Cs3NbH8 (space group Cm) by ML-r2SCAN -> effective mass of holes 7.6 m₀
Cs₃VSe₂S₂ (space group #62) by ML-r2SCAN -> effective mass of holes 3.5 m₀
AsFeH₅ (space group #157) by ML-r2SCAN -> effective mass of holes 6.4 m₀
rubidium lanthanum tin oxide Rb₃La₃SnO₈ (space group #166) by ML-r2SCAN+rVV10 -> effective mass of holes 2.72 m₀